Estimated by a model fitted to DFT

[surrogate DFT-HSE06] alpha-quartz germanium dioxide, Mn(i)–Ti(Ge) pair: binding energy (positive if they attract) (Fermi level at mid-gap) = 0.24 eV
[ML-estimated DFT-HSE06] sapphire (alumina), Mo(Al)–Mg(Al) pair: binding energy (positive if they attract) (Mg_Al(-1) + Mo_Al(+1) → Mg_Al–Mo_Al(0)) = 0.53 eV
[ML-estimated DFT-HSE06] polar orthorhombic hafnium oxide (space group Pca21, orthorhombic), Hf(i)–Al(Hf) pair: binding energy (positive if they attract) (Al_Hf(-1) + Hf_i(+1) → Al_Hf–Hf_i(0)) = 1.13 eV
[ML-predicted DFT-HSE06] diamond cubic silicon (space group Fd-3m, cubic), Zn(Si)–Ag(Si) pair: binding energy (positive if they attract) (between neutral defects) = 1.8 eV